Compound  Symmetry  Functional  Refractive index extrapolated to infinite wavelength
CaFeRu(P₂Te₇)₂  P1  ML-r2SCAN+U shifted to the HSE06 gap  3.6
vanadium(II) phosphate (V₃(PO₄)₂)  P2₁/c  ML-r2SCAN+U shifted to the HSE06 gap  1.7
Mn2Cr12SiO22  C2/m  ML-r2SCAN+U shifted to the HSE06 gap  2.2
LiRaB₉O₁₅  R3c  ML-r2SCAN shifted to the HSE06 gap  1.55
TlAlSe4  C2/c  ML-r2SCAN+rVV10 shifted to the HSE06 gap  2.8
TcOsIBr₄F₃  P2₁  ML-r2SCAN+rVV10 shifted to the HSE06 gap  2.3
FeNbO₂F₄  P3m1  ML-r2SCAN+U shifted to the HSE06 gap  1.8
AgAl₃As₂Se₂  P-4m2  ML-r2SCAN shifted to the HSE06 gap  2.6
K2PdBr4  P4/mmm  ML-r2SCAN+rVV10 shifted to the HSE06 gap  1.8
LaGaF₆  R-3m  ML-r2SCAN+U shifted to the HSE06 gap  1.54
CsK₂TlI₄  P2/m  ML-r2SCAN+rVV10 shifted to the HSE06 gap  1.9
HgYAgTe₃  P2₁/m  ML-r2SCAN+rVV10 shifted to the HSE06 gap  3.2